BiLu3O6 (Cm, No. 8), V(Lu) / ML-r²SCAN+rVV10 with HSE06 band edges (remark: further charges may be stable) / transition level above valence band (0/-1): 0.65 eV